Machine-learning estimates, not calculations

crystalline InGaZnO4, with Ga and Zn ordered in rows, As_Ga-Ca_In complex
functional: ML-predicted HSE06
binding energy of the +1 complex: 0.73 eV

α-quartz SiO2, +1 state of interstitially diffusing Re
functional: ML-estimated HSE06
migration barrier: 1.46 eV

α-Al2O3, complex of Be in place of one Al atom and Ti at an Al site
functional: ML-estimated HSE06
reaction energy gain for Be_Al(0) + Ti_Al(+1) → Be_Al–Ti_Al(+1): 0.29 eV

rhombohedral LaAlO3, F at a site normally held by O paired with In at a site normally held by Al at nearest-neighbour distance
functional: ML-estimated HSE06
association energy for F_O(+1) + In_Al(+1) → F_O–In_Al(+2): 0 eV

hafnon, HfSiO4, Ga at a site normally held by Si and Sc substituting for Si on neighbouring sites
functional: estimated HSE06
binding energy evaluated at the valence band's top: 0.34 eV

monoclinic HfO2, Ni interstitial beside a Cu interstitial
functional: ML-estimated HSE06
complex binding energy with E_F at the conduction band's bottom: 0.42 eV

CuAu-I ordered InGaAs2 (P-4m2), Ta substituting for In immediately neighbouring an interstitial C atom, an ordered alloy
functional: ML-predicted HSE06
remark: shallow levels aren't counted
+1/0 thermodynamic level below the CBM: 0.17 eV

bixbyite In2O3 (Ia-3), fluorine interstitial beside an oxygen vacancy
functional: estimated HSE06
Fermi-level-dependent binding energy at the host's own trapped hole's level: 0.53 eV

2H-WS2 (P63/mmc), substitutional Li on the W sublattice paired with Se at a S site
functional: surrogate HSE06
binding energy of the pair in charge state -1: 0.35 eV

4H-SiC, Cl occupying one C site in the first coordination shell of a single Ti atom replacing Si
functional: ML-predicted HSE06
remark: shallow levels aren't counted
transition level above valence band (0/-1): 2.73 eV

β-Si3N4, first-neighbour pair formed by substitutional Zr on the Si site and substitutional Be on the Si site
functional: estimated HSE06
stabilization energy of the pair in Be_Si(-1) + Zr_Si(0) → Be_Si–Zr_Si(-1): 0.4 eV

hexagonal La2O3 (P-3m1), complex of a single W atom replacing La and substitutional Na on the La site at nearest-neighbour separation
functional: ML-HSE06
remark: shallow levels aren't counted
transition level for +2/+1 relative to the VBM: 0.58 eV

orthorhombic Si2N2O, Ca_Si-V_Si complex
functional: ML-predicted HSE06
binding energy (positive if they attract) (Ca_Si(-1) + v_Si(0) → Ca_Si–v_Si(-1)): 2.8 eV

GaSb (F-43m), La_Ga–V_Ga complex in charge state +3, zinc-blende
functional: ML-r2SCAN
migration barrier: 2.07 eV

anatase TiO2, Be on the Ti sublattice paired with a single Ti vacancy at nearest-neighbour distance
functional: ML-predicted HSE06
binding energy with the Fermi level at mid-gap: 0.54 eV

beta-Ga2O3 (C2/m), W on Ga's site next to interstitial Ga
functional: estimated HSE06
remark: shallow levels aren't counted
+3/+1 charge-state transition energy above the VBM: 3.46 eV